- lithium cadmium phosphide (LiCdP) [P-43m, no. 215]: ML-r2SCAN, quasi-harmonic to first order average linear CTE at 300 K (r2SCAN) 17.6 ppm/K